Output of a DFT surrogate for real and hypothetical materials (not first-principles results)

Ca in Pd at 850 K was studied in ML-r²SCAN, where its free energy of segregation to grain boundaries equals -0.5 eV.